Estimated by a model fitted to DFT

zircon, ZrSiO4, C_Si substitutional defect paired with C occupying one O site at nearest-neighbour distance
functional: surrogate HSE06
binding energy for C_O(-2) + C_Si(0) → C_O–C_Si(-2): 1.34 eV

HfZrO4 (Pc), Sr_Hf-W_Hf pair, an ordered alloy
functional: surrogate HSE06
binding energy of the -4 complex: -0.32 eV

wurtzite GaN (P63mc), nearest-neighbour pair of Lu on the Ga sublattice and the Lu-on-Ga substitution
functional: ML-HSE06
binding energy with the Fermi level at mid-gap: -0.08 eV

silicon, Sc at a Si site paired with a Si_i interstitial
functional: ML-HSE06
binding energy (attraction positive) for Sc_Si(-1) + Si_i(+2) → Sc_Si–Si_i(+1): 1.98 eV

hafnon, HfSiO4, C at a site normally held by O and Al on the Hf sublattice on neighbouring sites
functional: ML-estimated HSE06
binding energy for Al_Hf(-1) + C_O(-2) → Al_Hf–C_O(-3): -0.71 eV

4H-SiC (P63mc), P_Si substitutional defect next to S at a site normally held by Si
functional: ML-HSE06
association energy for P_Si(+1) + S_Si(+2) → P_Si–S_Si(+3): -1 eV

monoclinic HfO2 (P21/c), Nb_Hf-Nb_Hf pair
functional: estimated HSE06
binding energy of the complex formed via Nb_Hf(0) + Nb_Hf(0) → Nb_Hf–Nb_Hf(0): 0.13 eV

monoclinic ZrO2 (P21/c), niobium substituting for zirconium beside a molybdenum atom occupying a zirconium site
functional: ML-estimated HSE06
binding energy (attraction positive) for Mo_Zr(-1) + Nb_Zr(-1) → Mo_Zr–Nb_Zr(-2): -0.1 eV

beta-Si3N4 (P63/m), Sb_Si substitution beside substitutional phosphorus on the silicon sublattice
functional: surrogate HSE06
equilibrium binding energy at the conduction band's bottom: -1.07 eV

rutile SnO2 (P42/mnm), C_O-Ni_Sn complex
functional: surrogate HSE06
binding energy, neutral complex from neutral partners: 5.47 eV

beta-Ga2O3, extra Na atom between lattice sites and O substituting for Ga side by side
functional: surrogate HSE06
energy gain upon O_Ga(-1) + Na_i(+1) → O_Ga–Na_i(0): 1.57 eV

hexagonal BN, interstitial O adjacent to K substituting for B
functional: surrogate HSE06
binding energy of the pair in charge state +2: 2.59 eV